Rough figures, taken from calculations and perturbed at random

approximate HSE06 gives the Sc_Hf-F_i complex in monoclinic HfO2 (remark: Sc_Hf–F_i can rearrange into a lower defect; F_i can rearrange into a lower defect) a stabilization energy of the pair in Sc_Hf(-1) + F_i(-1) → Sc_Hf–F_i(-2) of -0.36 eV. approximate HSE06 gives the nearest-neighbour configuration of the Zn-on-Ga substitution and the Ga vacancy in wurtzite GaN (P63mc) (remark: Zn_Ga–v_Ga can rearrange into a lower defect) a Fermi-level-dependent binding energy at mid-gap of -0.31 eV. approximate HSE06 predicts that the O_N-Si_Al complex in wurtzite AlN has a binding energy at E_F = the conduction band's bottom of 1.61 eV.